# Machine-learning estimates for materials that may not exist

At the ML-r²SCAN on a learned potential's paths level, nitrogen vacancy hopping in Sr6GaN (strontium gallium nitride) [C2/m] (path: the easiest) shows a migration barrier of 1.59 eV.
According to ML-r²SCAN on a learned potential's paths, barium diffusing interstitially in BaCd2Te3O9 [R-3] (ion charge: 2, path: the easiest) has a migration barrier of 0.80 eV.
At the ML-HSE06 on a learned potential's paths level, gadolinium diffusing interstitially in Gd3Al5S12 (gadolinium aluminum sulfide) [Ia-3d] (ion charge: 3, path: the easiest) shows a migration barrier of 1.73 eV.
At the ML-r²SCAN on a learned potential's paths level, scandium vacancy hopping in NaZr2Sc2Bi3O15 [P-4m2] (ion charge: 3, path: the easiest) shows a migration barrier of 2.47 eV.
At the ML-r²SCAN on a learned potential's paths level, sulfur diffusing interstitially in ordered Cd0.25Hg0.75S [P-43m] (path: the easiest) shows a migration barrier of 0.32 eV.
According to ML-r²SCAN on a learned potential's paths, boron diffusing interstitially in BeSi2B2 [Pnma] (path: the easiest) has a migration barrier of 0.70 eV.
At the ML-HSE06 on a learned potential's paths level, Ba migration by the vacancy mechanism in BaSbO3 [P21/c] (charge: 2, path: the easiest) shows a migration barrier of 2.11 eV.
According to ML-r²SCAN on a learned potential's paths, selenium vacancy hopping in Ho12Sc2TaSe19 (holmium scandium tantalum selenide) [P21/m] (path: the easiest) has a migration barrier of 1.79 eV.
At the ML-r²SCAN on a learned potential's paths level, aluminum vacancy hopping in intermetallic MnAl3 [I4/mmm] (path: the easiest) shows a migration barrier of 0.56 eV.
According to ML-r²SCAN+rVV10 on a learned potential's paths, S migration by the vacancy mechanism in HgGa2S2 [P-3m1] (charge: 2, path: the easiest) has a migration barrier of 1.21 eV.
According to ML-r²SCAN on a learned potential's paths, zinc vacancy hopping in ordered Hg0.2Zn0.8Se [P42/nmc] (ion charge: 2, path: the easiest) has a migration barrier of 1.19 eV.
According to ML-r²SCAN on a learned potential's paths, W migration by the vacancy mechanism in VWCr3 [Cmcm] (path: the easiest) has a migration barrier of 2.29 eV.
At the ML-r²SCAN on a learned potential's paths level, platinum vacancy hopping in CeIrPt2B (cerium iridium platinum boride) [P4mm] (path: the easiest) shows a migration barrier of 1.65 eV.
At the ML-r²SCAN on a learned potential's paths level, In migration by the interstitial mechanism in BaIn3 [P63/mmc] (path: the easiest) shows a migration barrier of 0.13 eV.
At the ML-HSE06 on a learned potential's paths level, oxygen vacancy hopping in AlCrUO6 (aluminum chromium uranium oxide) [P-31c] (ion charge: -2, path: the easiest) shows a migration barrier of 0.96 eV.
According to ML-HSE06 on a learned potential's paths, Ba migration by the vacancy mechanism in BaMg2Bi2 [P-3m1] (charge: 3, path: the easiest) has a migration barrier of 1.39 eV.
According to ML-r²SCAN on a learned potential's paths, oxygen vacancy hopping in PaVO5 (protactinium vanadium oxide) [Pma2] (ion charge: -2, path: the easiest) has a migration barrier of 0.58 eV.
According to ML-r²SCAN on a learned potential's paths, nickel vacancy hopping in intermetallic Ta6Fe5Ni [Immm] (path: the easiest) has a migration barrier of 1.81 eV.
According to ML-r²SCAN on a learned potential's paths, arsenic vacancy hopping in W3RuAs (tungsten ruthenium arsenide) [Pm-3m] (path: the easiest) has a migration barrier of 1.70 eV.
According to ML-r²SCAN on a learned potential's paths, oxygen vacancy hopping in Sr2ZnUO6 (strontium zinc uranium oxide) [Fm-3m] (ion charge: -2, path: the easiest) has a migration barrier of 0.56 eV.
According to ML-r²SCAN on a learned potential's paths, cobalt vacancy hopping in intermetallic Mn4Ga3Co2Ni6 [P42/mnm] (path: the easiest) has a migration barrier of 1.62 eV.
According to ML-r²SCAN on a learned potential's paths, germanium vacancy hopping in LuGe (lutetium germanide) [Cmcm] (path: the easiest) has a migration barrier of 0.65 eV.
According to ML-r²SCAN on a learned potential's paths, In migration by the vacancy mechanism in CaNi4In2 [I4/mcm] (path: the easiest) has a migration barrier of 0.88 eV.
According to ML-HSE06 on a learned potential's paths, magnesium vacancy hopping in YMgCuP2 (yttrium magnesium copper phosphide) [P3m1] (ion charge: 3, path: the easiest) has a migration barrier of 0.99 eV.